Surrogate-model predictions

When I4/mmm WSi2(001) on Pm-3m TmAu(100) is calculated with ML-estimated r²SCAN+rVV10, the work of separation is 3.81 J m-2.